Estimated by a model fitted to DFT

Task: estimate the ML-r²SCAN+rVV10 result for the HfO₂(001) (P4₂/nmc)/ZnSiN₂(010) (Pna2₁) interface.
Answer: ideal work of separation (W_sep) 3.01 J/m^2

Task: estimate the ML-r²SCAN+rVV10 result for the Pd₂B(110) (Pnnm)/ThO₂(110) (Fm-3m) interface (remark: this method failed a lab check: work of separation).
Answer: ideal work of separation (W_sep) 1.1 J/m^2

Q: What does ML-r²SCAN+rVV10 give for the Re(10-11) (P6₃/mmc)/MgPd(110) (Pm-3m) interface?
A: The ideal work of separation (W_sep) is 3.66 J/m^2.

Q: What does ML-r²SCAN+rVV10 give for the Ca(110) (Fm-3m)/LiZnN(110) (F-43m) interface (remark: this method failed a lab check: work of separation)?
A: The ideal work of separation (W_sep) is 1.47 J/m^2.

Task: estimate the ML-r²SCAN+rVV10 result for the HfSi₂(021) (Cmcm)/PdCoO₂(01-12) (R-3m) interface.
Answer: ideal work of separation (W_sep) 2.42 J/m^2

Q: What does ML-r²SCAN+rVV10 give for the CdZnTe₂(100) (P-4m2) [zincblende (110)]/Ag₂GeS₃(110) (Cmc2₁) interface?
A: The ideal work of separation (W_sep) is 0.34 J/m^2.

Task: estimate the ML-r²SCAN+rVV10 result for the NbTe₂(10-1) (C2/m)/Sb₂Te(0001) (P-3m1) interface.
Answer: ideal work of separation (W_sep) 0.24 J/m^2

Task: estimate the ML-r²SCAN+rVV10 result for Fm-3m Rh(111) on P4/nmm BiOF(001) (remark: this method failed a lab check: work of separation).
Answer: ideal work of separation (W_sep) 0.79 J/m^2

Q: What does ML-r²SCAN+rVV10 give for the YH₂(110) (Fm-3m)/TiIr₃(100) (Pm-3m) interface?
A: The ideal work of separation (W_sep) is 2.86 J/m^2.

Q: What does ML-r²SCAN+rVV10 give for C2 Ni5Ge3(100) on Fm-3m HfC(100)?
A: The ideal work of separation (W_sep) is 3.18 J/m^2.

Task: estimate the ML-r²SCAN+rVV10 result for the LaGa₂(10-11) (P6/mmm)/K₃Sb(10-10) (P6₃/mmc) interface (remark: this method failed a lab check: work of separation).
Answer: ideal work of separation (W_sep) 0.73 J/m^2

Task: estimate the ML-r²SCAN+rVV10 result for I41/a CaMoO4(001) on P21/m HfSe3(101).
Answer: ideal work of separation (W_sep) 0.43 J/m^2

Task: estimate the ML-r²SCAN+rVV10 result for the Nb₃B₄(001) (Immm)/AgInSe₂(101) (I-42d) interface (remark: this method failed a lab check: work of separation).
Answer: ideal work of separation (W_sep) 2.41 J/m^2

Task: estimate the ML-r²SCAN+rVV10 result for the TaO₂(101) (P4₂/mnm)/NiSi(001) (Pnma) interface.
Answer: ideal work of separation (W_sep) 2.14 J/m^2

Task: estimate the ML-r²SCAN+rVV10 result for P6/mmm YB2(10-11) on P6222 TaGe2(10-11).
Answer: ideal work of separation (W_sep) 2.5 J/m^2

Q: What does ML-r²SCAN+rVV10 give for I41/amd Mo2N(101) on C2/m Ga4GeO8(001) (remark: this method failed a lab check: work of separation)?
A: The ideal work of separation (W_sep) is 2.91 J/m^2.